Q: What does ML-DFT-r2SCAN give for Ge5CuSn3 (P63/mcm)?
A: The estimated E_gap is 0.00 eV.